Estimated by a model fitted to DFT

{"formula": "β-Si3N4", "case": "+3 state of the interstitial As atom", "xc": "estimated HSE06", "migration energy [eV]": 0.4}
{"formula": "zinc-blende ZnSe", "case": "complex of a vacancy on the Se site and a Mn atom at an interstitial site", "xc": "estimated HSE06", "binding energy when E_F lies at the valence band's top [eV]": -1.01}
{"formula": "wurtzite ZnO", "sg": "P63mc", "case": "complex of Ta replacing a Zn atom and a C atom at an interstitial site", "xc": "surrogate HSE06", "E_B (neutral) [eV]": 0.73}
{"formula": "wurtzite GaN", "case": "C occupying one Ga site next to the Se_N substitutional defect", "xc": "ML-HSE06", "energy gain upon C_Ga(+1) + Se_N(+1) → C_Ga–Se_N(+2) [eV]": 0.55}
{"formula": "ZnTe", "sg": "F-43m", "case": "interstitial Hf atom carrying total charge +1, zinc-blende", "xc": "estimated r2SCAN", "migration energy [eV]": 1.6}
{"formula": "Al2O3", "case": "Ge in interstitial configuration [+2], corundum", "xc": "ML-estimated HSE06", "hopping barrier for long-range diffusion [eV]": 2.37}
{"formula": "monoclinic ZrO2", "sg": "P21/c", "case": "first-neighbour pair formed by the Li_Zr substitutional defect and one Be atom in place of a host Zr atom", "xc": "surrogate HSE06", "binding energy (positive if they attract) (between neutral defects) [eV]": 1.53}
{"formula": "α-quartz SiO2", "case": "complex of substitutional Lu on the Si site and one Al atom in place of a host Si atom at nearest-neighbour separation", "xc": "ML-predicted HSE06", "remark": "shallow levels aren't counted", "location of ε(0/-1) above the valence band edge [eV]": 1.76}
{"formula": "zinc-blende SiGe", "sg": "F-43m", "case": "B on Si's site next to interstitial C, an ordered alloy", "xc": "surrogate HSE06", "binding energy with the Fermi level at mid-gap [eV]": 0.9}
{"formula": "β-Ga2O3", "case": "one C atom in place of a host O atom paired with the Fe_Ga substitutional defect at nearest-neighbour distance", "xc": "ML-predicted HSE06", "remark": "shallow levels aren't counted", "location of ε(+3/0) above the valence band edge [eV]": 2.5}
{"formula": "rutile TiO2", "case": "Al on Ti's site next to P on O's site", "xc": "ML-estimated HSE06", "complex binding energy, Al_Ti(-1) + P_O(-1) → Al_Ti–P_O(-2) [eV]": 0.08}
{"formula": "polar orthorhombic HfO2", "case": "Cu_Hf-Ni_i complex", "xc": "surrogate HSE06", "complex binding energy, Cu_Hf(-3) + Ni_i(0) → Cu_Hf–Ni_i(-3) [eV]": 1.23}
{"formula": "diamond cubic Si", "case": "extra Cr atom between lattice sites and As occupying one Si site side by side", "xc": "ML-predicted HSE06", "pair binding energy for a Fermi level at the valence band's top [eV]": -0.41}
{"formula": "Hf0.5Zr0.5O2 in hafnia's polar orthorhombic form, with Hf and Zr in alternate (001) planes", "case": "Na substituting for Zr immediately neighbouring C at an interstitial site", "xc": "ML-estimated HSE06", "binding energy (attraction positive) for Na_Zr(-3) + C_i(0) → Na_Zr–C_i(-3) [eV]": 0.76}
{"formula": "Y2O3", "sg": "Ia-3", "case": "diffusing P interstitials, q = +1, bixbyite", "xc": "ML-HSE06", "migration barrier [eV]": 1.59}
{"formula": "hexagonal La2O3", "case": "Zr at a site normally held by La and a single In atom replacing La side by side", "xc": "ML-estimated HSE06", "remark": "shallow levels aren't counted", "thermodynamic -2/-3 level above the valence band [eV]": 4.95}
{"formula": "4H-SiC", "sg": "P63mc", "case": "C_i interstitial beside a selenium atom occupying a carbon site", "xc": "ML-predicted HSE06", "remark": "shallow levels aren't counted", "thermodynamic +2/+1 level above the valence band [eV]": 1.13}
{"formula": "wurtzite BeO", "sg": "P63mc", "case": "N_O-Ni_i complex", "xc": "ML-estimated HSE06", "remark": "shallow levels aren't counted", "transition level for -1/-3 relative to the VBM [eV]": 9.08}
{"formula": "GaAs", "case": "Mn interstitial in the +3 charge state, zinc-blende", "xc": "ML-predicted r2SCAN", "energy barrier for diffusion (excluding formation) [eV]": 0.9}
{"formula": "zinc-blende InP", "case": "extra H atom between lattice sites in the first coordination shell of one Co atom in an interstitial position", "xc": "ML-HSE06", "remark": "shallow levels aren't counted", "CBM-referenced depth of ε(+2/0) [eV]": 0.57}
{"formula": "h-BN", "case": "complex of C on the N site and Ga at a B site", "xc": "ML-estimated HSE06", "pair binding energy for a Fermi level at the valence band's top [eV]": 0.5}
{"formula": "GeO2", "sg": "P3121", "case": "mobile interstitial S in the -2 charge state, α-quartz", "xc": "ML-estimated HSE06", "migration barrier [eV]": 0.49}
{"formula": "bixbyite In2O3", "case": "nearest-neighbour configuration of one As atom in place of a host In atom and a single N atom replacing O", "xc": "ML-HSE06", "fixed-charge binding energy for As_In(+2) + N_O(-1) → As_In–N_O(+1) [eV]": 1.8}
{"formula": "GaSb", "case": "Ru_int [+1], zinc-blende", "xc": "ML-r2SCAN", "long-range migration barrier [eV]": 0.64}